Machine-learning estimates, not calculations

Compound & Symmetry & Case & Method & Result \\
\hline
rutile GeO2 & P42/mnm & Ag on Ge's site next to interstitial O & ML-HSE & binding energy (positive if they attract) (Ag_Ge(0) + O_i(0) → Ag_Ge–O_i(0)) 1.36 eV \\
alpha-alumina & R-3c, no. 167 & complex formed by C substituting for Al and a Co interstitial defect (C_{Al}–Co_{i}) & ML-predicted HSE & binding energy (positive if they attract) (C_Al(-3) + Co_i(+1) → C_Al–Co_i(-2)) 4.14 eV \\
tetragonal SrTiO3 & I4/mcm & Fe on Sr's site next to Lu on Sr's site & ML-HSE & binding energy (positive if they attract) (between neutral defects) 0.36 eV \\
Cu2O (cuprous oxide) & Pn-3m, no. 224 & complex formed by Na substituting for Cu and Si substituting for O (Na_{Cu}–Si_{O}) & ML-predicted HSE & binding energy (positive if they attract) (Fermi level at mid-gap) -0.36 eV \\
HfSiO4 & I41/amd & Al on Si's site next to Cd on Si's site & estimated HSE & binding energy (positive if they attract) (Al_Si(-1) + Cd_Si(-2) → Al_Si–Cd_Si(-3)) -0.69 eV \\
β-Si3N4 & P63/m & Nb on Si's site next to interstitial Fe & surrogate HSE & binding energy (positive if they attract) (Fermi level at mid-gap) 0.65 eV \\
zincblende gallium arsenide & - & complex formed by O substituting for As and O substituting for As (O_{As}–O_{As}) & ML-predicted HSE & binding energy (positive if they attract) (O_As(-1) + O_As(+1) → O_As–O_As(0)) 1.15 eV \\
cubic indium oxide & - & complex formed by Hf substituting for In and Sn substituting for In (Hf_{In}–Sn_{In}) & surrogate HSE & binding energy (positive if they attract) (Hf_In(+1) + Sn_In(+1) → Hf_In–Sn_In(+2)) -0.34 eV \\
A-type lanthanum oxide & - & complex formed by C substituting for La and F substituting for O (C_{La}–F_{O}) & estimated HSE & binding energy (positive if they attract) (between neutral defects) 2.34 eV \\
baddeleyite (zirconia) & - & complex formed by K substituting for Zr and a C interstitial defect (K_{Zr}–C_{i}) & surrogate HSE & binding energy (positive if they attract) (between neutral defects) 6.17 eV \\
wurtzite aluminum nitride & - & complex formed by Ga substituting for Al and a K interstitial defect (Ga_{Al}–K_{i}) & estimated HSE & binding energy (positive if they attract) (between neutral defects) 0.1 eV \\
rhombohedral lanthanum aluminate & R-3c, no. 167 & complex formed by Be substituting for Al and S substituting for O (Be_{Al}–S_{O}) & surrogate HSE & binding energy (positive if they attract) (Be_Al(-1) + S_O(+4) → Be_Al–S_O(+3)) 2.38 eV \\